Surrogate-model predictions

Compound & Theory & Remark & W_sep [J/m²] \\
\hline
I4/mcm Zr2Si(001) on R-3m PtTe(0001) & ML-r2SCAN+rVV10 & - & 2.46 \\
AlInN₂(010) [Pmc2₁] [wurtzite (10-10)] grown on SiC(110) [F4̄3m] & ML-r2SCAN+rVV10 & - & 2.41 \\
Mo(110) [Im3̄m] grown on MgH₂(101) [P4₂/mnm] & ML-r2SCAN+rVV10 & this method failed a lab check: work of separation & 2.4 \\
Mn₅Ge₃(101̄0) [P6₃/mcm] grown on TbZn(100) [Pm3̄m] & ML-r2SCAN+rVV10 & - & 3.07 \\
Sr₂NI(101̄1) [R3̄m] grown on PtS(110) [P4₂/mmc] & ML-r2SCAN+rVV10 & - & 1.24 \\
HfW₂(100) [Fd3̄m] grown on LaPt₂(110) [Fd3̄m] & ML-r2SCAN+rVV10 & - & 4.1 \\
In(101) [I4/mmm] grown on Cr(111) [Im3̄m] & ML-r2SCAN+rVV10 & - & 2.58 \\
Ti₂AlC(0001) [P6₃/mmc] grown on HfTe₂(0001) [P3̄m1] & ML-r2SCAN+rVV10 & - & 1.92 \\
LaBi(100) [Fm3̄m] grown on Zr(0001) [P6₃/mmc] & ML-r2SCAN+rVV10 & - & 1.94 \\
TiAl(101) on ZrO2(101) (tetragonal zirconia structure) & ML-r2SCAN+rVV10 & this method failed a lab check: a work of adhesion's change between two substrates & 1.66 \\
CuZn(110) on Y2Si2O7(110) (thortveitite structure) & ML-r2SCAN+rVV10 & this method failed a lab check: a work of adhesion's change between two substrates & 0.85 \\
Fm-3m LaH2(111) on I4/mmm Ca4As2O(101) & ML-r2SCAN+rVV10 & this method failed a lab check: work of separation & 0.96 \\
SrY₂O₄(100) [Pnma] grown on CdS(101̄0) [P6₃mc] & ML-r2SCAN+rVV10 & - & 0.65 \\
NiSi(001) [Pnma] grown on Pt₃Ge₂(100) [Pnma] & ML-r2SCAN+rVV10 & - & 3.27 \\
Fd-3m Bi2Ru2O7(111) on P-3m1 PtSe2(0001) & ML-r2SCAN+rVV10 & - & 0.9 \\
MoSe₂(0001) [P6₃/mmc] grown on BaMg₂Bi₂(101̄1) [P3̄m1] & ML-r2SCAN+rVV10 & - & 0.35 \\
I-42d CuInSe2(101) on P2/c ScNbO4(010) & ML-r2SCAN+rVV10 & - & 0.46 \\
I4/mcm Zr2Si(101) on F-43m ZnS(110) & ML-r2SCAN+rVV10 & this method failed a lab check: work of separation & 1.76 \\
Fm-3m YB12(100) on Pa-3 FeS2(100) & ML-r2SCAN+rVV10 & this method failed a lab check: work of separation & 1.86 \\
MnAs(101̄0) [P6₃/mmc] grown on ZrRh₃(100) [Pm3̄m] & ML-r2SCAN+rVV10 & - & 3.24 \\
Co₂Si(100) [Pnma] grown on Ba₄As₂O(001) [I4/mmm] & ML-r2SCAN+rVV10 & this method failed a lab check: work of separation & 2.3 \\
ScVO₄(101) [I4₁/amd] grown on LaVO₄(010) [P2₁/c] & ML-r2SCAN+rVV10 & - & 1.08 \\
HoHg(100) [Pm3̄m] grown on YB₁₂(110) [Fm3̄m] & ML-r2SCAN+rVV10 & - & 3.81 \\
K(111) [Im3̄m] grown on Hf(101̄1) [P6₃/mmc] & ML-r2SCAN+rVV10 & - & 0.91 \\